Surrogate-model predictions

wurtzite AlN, interstitial vanadium next to an arsenic atom occupying a nitrogen lattice site by ML-hybrid DFT (HSE06) -> binding energy (positive if they attract) (between neutral defects) 0.61 eV
theta-Al2O3 (C2/m), first-neighbour pair formed by Si on the Al sublattice and La occupying one Al site by ML-HSE06 -> energy lowering upon pairing, La_Al(0) + Si_Al(-1) → La_Al–Si_Al(-1) 0.6 eV
crystalline InGaZnO4, with Ga and Zn ordered in rows, F_O-Ti_Ga complex by ML-predicted HSE06 -> complex binding energy with E_F at the valence band's top -0.38 eV
zinc-blende CdTe, interstitial Na and Si substituting for Te side by side by ML-HSE06 -> energy released by the reaction Si_Te(-2) + Na_i(+1) → Si_Te–Na_i(-1) 0.81 eV
SiGe, C_int with charge -2, ordered zinc-blende by ML-estimated r2SCAN -> migration barrier 0.84 eV
hexagonal La2O3, interstitial Cl paired with As at a site normally held by La at nearest-neighbour distance by surrogate HSE06 -> complex binding energy, As_La(-4) + Cl_i(-1) → As_La–Cl_i(-5) 0.38 eV
monoclinic HfO2, nearest-neighbour pair of N substituting for O and Cu substituting for Hf by ML-predicted HSE06 -> binding energy (positive if they attract) (Cu_Hf(-1) + N_O(+2) → Cu_Hf–N_O(+1)) 3.05 eV
hexagonal GaN, vacant Ga site and Ta on the Ga sublattice side by side by ML-estimated HSE06 (remark: shallow levels aren't counted) -> ε(0/-1) − E_V 1.52 eV